{"formula": "La2Hf", "sg": "I4/mmm, tetragonal", "xc": "ML-r2SCAN meta-GGA", "imaginary part of the dielectric constant due to interband transitions at 2 eV": 23.7}
{"formula": "Mn12Ta2Zr3Si3", "sg": "I-43m, cubic", "xc": "ML-r2SCAN meta-GGA", "imaginary part of the dielectric constant due to interband transitions at 2 eV": 25.5}